# ML estimates for materials that may not exist

compound  symmetry  functional  shear modulus G [GPa]
LaNiAs2  Cmcm, #63  ML-r2SCAN  48.7